Predictions of a model fitted to DFT for possibly hypothetical materials

* Al0.1875Ga0.8125Sb/Zn0.4375Cd0.3125Mg0.25Se0.5625Te0.4375 interface on a (001) InP substrate: ML-HSE06 + SOC (remark: this method failed a lab check) CBM of Zn0.4375Cd0.3125Mg0.25Se0.5625Te0.4375 relative to Al0.1875Ga0.8125Sb -0.31 eV
* In0.375Al0.625Sb/In0.625Al0.375Sb interface on a (001) InAs substrate: ML-HSE06 + SOC (remark: this method failed a lab check) CBM of In0.625Al0.375Sb relative to In0.375Al0.625Sb -0.19 eV
* Al0.3125Ga0.6875As0.625Sb0.375/ZnS0.5Te0.5 interface on a (001) GaAs substrate: ML-HSE06 + SOC (remark: this method failed a lab check) CBM of ZnS0.5Te0.5 relative to Al0.3125Ga0.6875As0.625Sb0.375 0.09 eV
* Al0.8125Ga0.1875As0.75Sb0.25/AlAs interface on a (001) GaAs0.8125P0.1875 substrate: ML-HSE06 + SOC (remark: this method failed a lab check) CBM of AlAs relative to Al0.8125Ga0.1875As0.75Sb0.25 -0.03 eV
* In0.75Ga0.25P/Cd0.75Mg0.25S interface on a (110) GaAs0.875P0.125 substrate: ML-HSE06 + SOC (remark: this method failed a lab check) CBM of Cd0.75Mg0.25S relative to In0.75Ga0.25P -0.26 eV
* Al0.625Ga0.375As/In0.125Al0.125Ga0.75As0.8125Sb0.1875 interface on a (110) Zn0.9375Cd0.0625Se substrate: ML-HSE06 + SOC (remark: this method failed a lab check) CBM of In0.125Al0.125Ga0.75As0.8125Sb0.1875 relative to Al0.625Ga0.375As -0.29 eV
* In0.5625Al0.4375As/In0.625Al0.375As on AlAs0.5Sb0.5(001): ML-HSE06 + SOC (remark: this method failed a lab check) CBM of In0.625Al0.375As relative to In0.5625Al0.4375As -0.09 eV
* CdSe0.1875Te0.8125/Cd0.5Mg0.5Te interface on a (001) CdTe substrate: ML-HSE06 + SOC (remark: this method failed a lab check) CBM of Cd0.5Mg0.5Te relative to CdSe0.1875Te0.8125 0.67 eV